Values estimated by a neural network

glassy Ge16Si21Te63 (at.%) by ML-r2SCAN+D3 (remark: a learned potential made the glass) -> formation energy 0.04 eV per atom
glassy As11Sb6Te37Se46 (at.%) by ML-r2SCAN+D3 (remark: a learned potential made the glass) -> formation energy 0.04 eV per atom
glassy (SiO2)0.772(SrO)0.169(Al2O3)0.058 by ML-DFT-r2SCAN (remark: a learned potential made the glass) -> formation energy -3.02 eV per atom
glassy (MgO)0.605(Al2O3)0.235(SiO2)0.086(TiO2)0.074 by ML-DFT-r2SCAN (remark: a learned potential made the glass) -> formation energy -3.00 eV per atom
glassy (SiO2)0.67(SrO)0.237(Al2O3)0.031(TiO2)0.062 by ML-DFT-r2SCAN (remark: a learned potential made the glass) -> formation energy -3.06 eV per atom
glassy (Y2O3)0.361(SiO2)0.517(TiO2)0.122 by ML-DFT-r2SCAN (remark: a learned potential made the glass) -> formation energy -3.42 eV per atom
glassy Si0.56Y0.32Ta0.12O0.95N0.63 by ML-DFT-r2SCAN (remark: a learned potential made the glass) -> formation energy -2.40 eV per atom
glassy Ga7Ge33Si10Te40Se10 (at.%) by ML-r2SCAN+D3 (remark: a learned potential made the glass) -> formation energy -0.02 eV per atom
glassy SiO2–La2O3 (99.5 mol% SiO2, 0.5 mol% La2O3) by ML-DFT-r2SCAN (remark: a learned potential made the glass) -> formation energy -2.93 eV per atom
glassy (SiO2)0.494(MgO)0.382(Al2O3)0.124 by ML-DFT-r2SCAN (remark: a learned potential made the glass) -> formation energy -2.97 eV per atom
amorphous Si26Ga5Se69 by ML-r2SCAN+D3 (remark: a learned potential made the glass) -> formation energy -0.37 eV per atom
glassy (Al2O3)0.346(SiO2)0.496(Y2O3)0.158 by ML-DFT-r2SCAN (remark: a learned potential made the glass) -> formation energy -3.21 eV per atom
glassy SiO2–Y2O3 (93 mol% SiO2, 7 mol% Y2O3) by ML-DFT-r2SCAN (remark: a learned potential made the glass) -> formation energy -3.01 eV per atom
glassy As15P11Se74 (at.%) by ML-r2SCAN+D3 (remark: a learned potential made the glass) -> formation energy 0.00 eV per atom
glassy (SiO2)0.601(SrO)0.363(Y2O3)0.036 by ML-DFT-r2SCAN (remark: a learned potential made the glass) -> formation energy -3.15 eV per atom
glassy Si0.47Y0.42Sc0.11O1.61N0.08 by ML-DFT-r2SCAN (remark: a learned potential made the glass) -> formation energy -3.29 eV per atom
amorphous Si68Sr26Ti6 oxynitride with 18% N by ML-DFT-r2SCAN (remark: a learned potential made the glass) -> formation energy -2.68 eV per atom
glassy Mg11Ge27As34Te8Se20 (at.%) by ML-r2SCAN+D3 (remark: a learned potential made the glass) -> formation energy -0.19 eV per atom
glassy (SiO2)0.759(Al2O3)0.149(TiO2)0.092 by ML-DFT-r2SCAN (remark: a learned potential made the glass) -> formation energy -2.97 eV per atom
glassy Si0.41Ta0.31Sc0.25Al0.03O1.39N0.42 by ML-DFT-r2SCAN (remark: a learned potential made the glass) -> formation energy -2.62 eV per atom
glassy Al0.6Si0.26La0.14O1.33N0.2 by ML-DFT-r2SCAN (remark: a learned potential made the glass) -> formation energy -2.90 eV per atom
glassy Mg0.75Si0.25O0.89N0.24 by ML-DFT-r2SCAN (remark: a learned potential made the glass) -> formation energy -2.45 eV per atom
amorphous Al62Si28Sc6Ti4 oxynitride with 30% N by ML-DFT-r2SCAN (remark: a learned potential made the glass) -> formation energy -2.49 eV per atom
glassy Si0.57Ta0.43O1.4N0.54 by ML-DFT-r2SCAN (remark: a learned potential made the glass) -> formation energy -2.30 eV per atom